In0.25Ga0.75As0.125Sb0.875/Al0.6875Ga0.3125Sb on InAs(001) by ML-HSE06 with spin–orbit coupling (remark: this method failed a lab check) -> ΔEc (second layer relative to the first layer) 0.65 eV
TeWO6 (space group P2) by ML-r2SCAN -> elastic shear modulus 78 GPa